Machine-learning estimates, not calculations

surrogate r2SCAN+rVV10 run on Cmcm ScSi(001) on Fd-3m LaPt2(111) finished: work of separation = 2.7 J/m²
surrogate r2SCAN+rVV10 run on cubic Au(111)/cubic LiTl(110) finished: work of separation = 1.8 J/m²
surrogate r2SCAN+rVV10 run on Ni(111) on a MnP-type NiSi(111) substrate (remark: this method has passed no lab check, and failed one on pairs that react) finished: work of separation = 4.1 J/m²
surrogate r2SCAN+rVV10 run on I-43d Y2C3(110) on Fm-3m LiI(110) (remark: this method failed a lab check: work of separation) finished: work of separation = 0.8 J/m²